A fitted model's guesses for possibly hypothetical materials

When SrAlSnGa3 in Pmc21 is calculated with ML-HSE06 hybrid DFT, the estimated band gap is 0.00 eV.

We ran ML-HSE06 hybrid DFT on the NaLuO2(101) surface in I4_1/amd (from the bulk band edges) and found that its ionization energy is 5.67 eV.